Task: estimate the ML-r2SCAN meta-GGA result for NbTaB [Cmcm, no. 63].
Answer: mean linear CTE at 300 K 5.3 10⁻⁶/K

Task: estimate the ML-r2SCAN meta-GGA result for H4Ta3NbO12 [R3, no. 146].
Answer: mean linear CTE at 300 K 7.5 10⁻⁶/K

Task: estimate the ML-r2SCAN, quasi-harmonic to first order result for RhBO3 [R-3c, no. 167].
Answer: r2SCAN-calculated average linear thermal expansivity at T = 300 K 4.3 10⁻⁶/K

Task: estimate the ML-r2SCAN, quasi-harmonic to first order result for SnTi4Sb [P-6m2, no. 187].
Answer: r2SCAN-calculated average linear thermal expansivity at T = 300 K 9.7 10⁻⁶/K

Q: What does ML-r2SCAN, quasi-harmonic to first order give for CdBe2MgTe5 [C2/c, no. 15]?
A: The r2SCAN-calculated average linear thermal expansivity at T = 300 K is 9.6 10⁻⁶/K.

Task: estimate the ML-r2SCAN meta-GGA result for LiInSn2P4 [I-4].
Answer: mean linear CTE at 300 K 6.0 10⁻⁶/K

Q: What does ML-r2SCAN meta-GGA give for Pd5SnCa12O24 [C2/c, no. 15]?
A: The mean linear CTE at 300 K is 9.1 10⁻⁶/K.

Q: What does ML-r2SCAN, quasi-harmonic to first order give for Y9Ni4 [I-43m, no. 217]?
A: The r2SCAN-calculated average linear thermal expansivity at T = 300 K is 11.5 10⁻⁶/K.

Q: What does ML-r2SCAN meta-GGA give for AcKSiSe4 [P21/m, no. 11]?
A: The mean linear CTE at 300 K is 23.0 10⁻⁶/K.

Q: What does ML-r2SCAN meta-GGA give for Ti16Zr5Si4GeSb4 [Cm, no. 8]?
A: The mean linear CTE at 300 K is 8.7 10⁻⁶/K.

Task: estimate the ML-r2SCAN, quasi-harmonic to first order result for Si2Ni3Ir [P4/mmm].
Answer: r2SCAN-calculated average linear thermal expansivity at T = 300 K 9.7 10⁻⁶/K

Task: estimate the ML-r2SCAN meta-GGA result for YbPO4 [I41/a].
Answer: mean linear CTE at 300 K 6.6 10⁻⁶/K

Task: estimate the ML-r2SCAN, quasi-harmonic to first order result for VIrTe4 [P21, no. 4].
Answer: r2SCAN-calculated average linear thermal expansivity at T = 300 K 12.2 10⁻⁶/K

Task: estimate the ML-r2SCAN, quasi-harmonic to first order result for Pd5Ti4Be [Immm, no. 71].
Answer: r2SCAN-calculated average linear thermal expansivity at T = 300 K 10.9 10⁻⁶/K

Task: estimate the ML-r2SCAN meta-GGA result for Ac2Ge5Mo4C2 [Cm, no. 8].
Answer: mean linear CTE at 300 K 8.0 10⁻⁶/K

Q: What does ML-r2SCAN, quasi-harmonic to first order give for Hf2Mg3Ta2P8Pd9 [C2/m, no. 12]?
A: The r2SCAN-calculated average linear thermal expansivity at T = 300 K is 11.4 10⁻⁶/K.

Q: What does ML-r2SCAN+rVV10, quasi-harmonic to first order give for In5MnSbTe3Se7 [P21/m, no. 11]?
A: The r2SCAN-calculated average linear thermal expansivity at T = 300 K is 11.8 10⁻⁶/K.

Task: estimate the ML-r2SCAN, quasi-harmonic to first order result for SrTa3O4 [Amm2].
Answer: r2SCAN-calculated average linear thermal expansivity at T = 300 K 6.2 10⁻⁶/K

Q: What does ML-r2SCAN, quasi-harmonic to first order give for Bi2In3YO9 [I-42m, no. 121]?
A: The r2SCAN-calculated average linear thermal expansivity at T = 300 K is 7.6 10⁻⁶/K.

Task: estimate the ML-r2SCAN, quasi-harmonic to first order result for PtCr [P4/mmm, no. 123].
Answer: r2SCAN-calculated average linear thermal expansivity at T = 300 K 10.5 10⁻⁶/K

Q: What does ML-r2SCAN, quasi-harmonic to first order give for Cu16Y6Ge7 [Fm-3m, no. 225]?
A: The r2SCAN-calculated average linear thermal expansivity at T = 300 K is 14.7 10⁻⁶/K.

Q: What does ML-r2SCAN meta-GGA give for LuCaIO6 [P-31c, no. 163]?
A: The mean linear CTE at 300 K is 7.3 10⁻⁶/K.

Task: estimate the ML-r2SCAN, quasi-harmonic to first order result for Ta2Si3Se12 [Imma, no. 74].
Answer: r2SCAN-calculated average linear thermal expansivity at T = 300 K 13.7 10⁻⁶/K

Q: What does ML-r2SCAN meta-GGA give for chair graphane (CH)?
A: The mean linear CTE at 300 K is 17.9 10⁻⁶/K.

Q: What does ML-r2SCAN, quasi-harmonic to first order give for BeLi6O4 [P42/nmc, no. 137]?
A: The r2SCAN-calculated average linear thermal expansivity at T = 300 K is 16.8 10⁻⁶/K.

Task: estimate the ML-r2SCAN meta-GGA result for TaZr2B6 [P6/mmm, no. 191].
Answer: mean linear CTE at 300 K 5.6 10⁻⁶/K

Q: What does ML-r2SCAN+rVV10, quasi-harmonic to first order give for UCa2Cs3S6 [P-1, no. 2]?
A: The r2SCAN-calculated average linear thermal expansivity at T = 300 K is 17.9 10⁻⁶/K.

Task: estimate the ML-r2SCAN, quasi-harmonic to first order result for Th3ZrO8 [P-1].
Answer: r2SCAN-calculated average linear thermal expansivity at T = 300 K 7.9 10⁻⁶/K

Q: What does ML-r2SCAN+rVV10 give for aluminum monotelluride (AlTe) [R3m, no. 160]?
A: The mean linear CTE at 300 K is 8.9 10⁻⁶/K.

Q: What does ML-r2SCAN+rVV10, quasi-harmonic to first order give for RuNdSr2O6 [Pc, no. 7]?
A: The r2SCAN-calculated average linear thermal expansivity at T = 300 K is 7.5 10⁻⁶/K.

Q: What does ML-r2SCAN, quasi-harmonic to first order give for YSr2N2 [R-3m, no. 166]?
A: The r2SCAN-calculated average linear thermal expansivity at T = 300 K is 12.6 10⁻⁶/K.

Q: What does ML-r2SCAN, quasi-harmonic to first order give for Cr3V3GeC [Ia-3, no. 206]?
A: The r2SCAN-calculated average linear thermal expansivity at T = 300 K is 7.4 10⁻⁶/K.